formula & symmetry & system & functional & remark & result \\
\hline
K2PaSe6Y2 & C2/m & - & ML-r2SCAN+rVV10 & - & shear modulus G 19.8 GPa \\
La8Hf2Zr6GeO30 & R3m & - & ML-DD-r2SCANH with spin-orbit coupling & - & predicted VBM–CBM gap 6.22 eV \\
amorphous Hf0.58Te0.26Si0.16O1.128N0.581 & - & - & ML-r2SCAN+rVV10 & a learned potential made the glass & mass density ρ_m 7.56 g cm⁻³ \\
C10H10AgNpF4N4S & P21212 & - & ML-HSE06 & - & predicted VBM–CBM gap 3.10 eV \\
ScB2–In2AsP(001) interface & - & - & ML-r2SCAN & - & γ_int 0.75 J/m^2 \\
Sr4OBr6 & P63mc & - & ML-r2SCAN+rVV10 & - & K_0 35.1 GPa \\
RbTl2F3 & Immm & - & ML-r2SCAN & - & electron band mass 0.55 m_e \\
NaAgCdS2 & P3m1 & In on Cd's site & an ML model of the study of a defect (r2SCAN, against HSE06's band edges) & further charges may be stable & ΔE_f of the defect at midgap under optimal growth conditions for its formation 0.16 eV \\
Cu3OSTaTe2 & P21 & neutral vacancy on the S sublattice, in the sulfur-rich limit & ML-r2SCAN & - & formation energy E_f 3.73 eV \\
Pd3PtAs2 & Cmc21 & - & ML-HSE06 & - & predicted VBM–CBM gap 0.00 eV \\
SrMg(110)/MnSb(10-10) & - & - & ML-r2SCAN+rVV10 & this method failed a lab check & interface separation energy 1.64 J/m^2 \\
bilayer YTe3 & - & - & ML-r2SCAN+rVV10 & this method failed a lab check & separation work 0.380 J/m^2 \\
chalcopyrite AlLiTe2 & - & Li_i diffusion, ion charge: 1, path: the easiest & ML-r2SCAN+rVV10 on a learned potential's paths & - & activation energy for migration 0.31 eV \\
Fe2Ir5RuV & Ama2 & - & ML-r2SCAN & - & K_0 292 GPa \\
BGeNaO4 & I-4 & - & ML-r2SCAN & - & predicted VBM–CBM gap 5.34 eV \\
Bi2GaInO6 & P21/c & - & ML-r2SCAN+U & - & hole effective mass m_h* 2.15 m_e \\
CuFeS & P4/nmm & Fe_Cu + Cu_Fe antisite pair, charge: 0 & ML-r2SCAN & - & defect formation energy E_form of a closely spaced antisite pair 0.92 eV \\
Hf2Ni12Sb5Sn3 & Cmmm & - & ML-r2SCAN & - & K_0 117 GPa \\
LuHf2Pt3SnGeBi & C2221 & - & ML-r2SCAN & - & low-frequency dielectric constant 22.1 \\
a-SiO2/a-HfO2 interface with Mg–P oxide interlayer (cation ratio 75:25) & - & - & ML-r2SCAN & a learned potential made the glass; this method failed a lab check; the HfO2 is largely crystalline & V_th shift -0.314 V \\
Ga3Ni3Sc14(201) surface & P42/nmc & - & ML-r2SCAN & - & surface formation energy 1.46 J/m^2 \\
Ge0.125Si0.875/Ge0.21875Si0.78125 heterostructure on Si0.5Ge0.5(001) & - & - & ML-HSE06+SOC & this method failed a lab check & valence band offset (Si0.875Ge0.125 relative to Si0.78125Ge0.21875) -0.04 eV \\
AlCuFe4S8 & P-4 & - & ML-r2SCAN+rVV10 & - & shear modulus G 23.2 GPa \\
GeMo6Ru & P42/mmc & - & ML-r2SCAN & - & plasma energy ħω_p 4.19 eV \\